# Values estimated by a neural network for known or invented materials

We ran ML-r²SCAN on LaY₂Sn₇ [#65] and found that its energy of formation is -0.57 eV/atom. When Sc₂MgTiN [#123] is calculated with ML-r²SCAN, the energy of formation is -0.84 eV/atom. We ran ML-r²SCAN on WIr₃Zn₂ [#123] and found that its energy of formation is -0.29 eV/atom. We ran ML-r2SCAN+rVV10 on Ga₂Mo₇Ru₃ [#131] and found that its energy of formation is -0.08 eV/atom.